Compound, Space group, Theory, Result
Sr2CuO2F2, I4/mmm, ML-PBEsol+U, clamped-ion dielectric permittivity ε(∞) 4.6
CsAuSnS3, C2/m, ML-hybrid DFT (HSE06), clamped-ion dielectric permittivity ε(∞) 4.4
LaAlGe3O9, R-3, ML-DFT (r2SCAN), high-frequency dielectric constant ε_∞ (r2SCAN) 3.7
NiAlO(PO4), Pnma, ML-r2SCAN+U and HSE06, clamped-ion dielectric permittivity ε(∞) 2.9
Th2HfO6, P21/c, ML-hybrid DFT (HSE06), clamped-ion dielectric permittivity ε(∞) 4.2
Ti2O(PO4)2, P-1, ML-hybrid DFT (HSE06), clamped-ion dielectric permittivity ε(∞) 3.3
Na2B6Ge6, Fm-3m, ML-hybrid DFT (HSE06), clamped-ion dielectric permittivity ε(∞) 11
TlPrMo2O8, C2/c, ML-DFT (r2SCAN), high-frequency dielectric constant ε_∞ (r2SCAN) 4.5
Sr2MgAs2, Ibam, ML-DFT (r2SCAN), high-frequency dielectric constant ε_∞ (r2SCAN) 7.5
LiGeIO6, P312, ML-hybrid DFT (HSE06), clamped-ion dielectric permittivity ε(∞) 3.3
Ca4DyO(BO3)3, Cm, ML-hybrid DFT (HSE06), clamped-ion dielectric permittivity ε(∞) 2.9
CuCdGaO3, Cm, ML-hybrid DFT (HSE06), clamped-ion dielectric permittivity ε(∞) 4.4